Estimated by a model fitted to DFT

With ML-r²SCAN+rVV10, we obtain for tetragonal Nb₄N₅(001) on top of fcc Rh(100) a work of separation of 3.44 J/m². With ML-r²SCAN+rVV10, we obtain for bcc V(100) on top of orthorhombic SrCaGe(100) (remark: this method failed a lab check: work of separation) a work of separation of 1.34 J/m². Calculations on hexagonal WB₂(0001) on top of CsCl-type PrHg(110) with ML-r²SCAN+rVV10 yield a work of separation of 3.04 J/m². With ML-r²SCAN+rVV10, we obtain for Sn(100)/Ti-ended Ti₂SC(0001) (remark: this method has passed no lab check, and failed one on pairs that react) a work of separation of 3.47 J/m². With ML-r²SCAN+rVV10, we obtain for Im-3m Nb(111) on Fm-3m CaF2(111) (remark: this method failed a lab check: work of separation) a work of separation of 1.01 J/m². Calculations on Nb(110)/Ti₂N(101) with ML-r²SCAN+rVV10 (remark: this method has passed no lab check, and failed one on pairs that react) yield a work of separation of 3.63 J/m². Calculations on hexagonal Ru(101̄0) on top of half-Heusler DyNiSb(100) with ML-r²SCAN+rVV10 (remark: this method failed a lab check: work of separation) yield a work of separation of 3.38 J/m². With ML-r²SCAN+rVV10, we obtain for bcc Nb(110) on top of L12 NbIr₃(111) a work of separation of 5.26 J/m². With ML-r²SCAN+rVV10, we obtain for P63/mmc Zr(0001) on Im-3m Li(110) a work of separation of 1.84 J/m². Calculations on tetragonal Hf₃Si₂(110) on top of monoclinic TiO(201) with ML-r²SCAN+rVV10 yield a work of separation of 3.19 J/m². Calculations on Cmcm BaPd(010) on Pm-3m NbIr3(110) with ML-r²SCAN+rVV10 yield a work of separation of 2.39 J/m². Calculations on tetragonal Ba₂CaWO₆(110) on top of orthorhombic Bi₂TeO₆(110) with ML-r²SCAN+rVV10 yield a work of separation of 1.35 J/m². With ML-r²SCAN+rVV10, we obtain for orthorhombic Zr₃AlN(001) on top of hcp Os(101̄0) a work of separation of 4.57 J/m². With ML-r²SCAN+rVV10, we obtain for rhombohedral Ni₃C(101̄4) on top of cubic InSb(110) (remark: this method failed a lab check: work of separation) a work of separation of 2.92 J/m². With ML-r²SCAN+rVV10, we obtain for hexagonal Ho(101̄0) on top of orthorhombic SrZrO₃(010) (remark: this method failed a lab check: work of separation) a work of separation of 2.01 J/m². With ML-r²SCAN+rVV10, we obtain for rhombohedral Bi₄Te₃(101̄4) on top of tetragonal GeO₂(100) a work of separation of 0.4 J/m².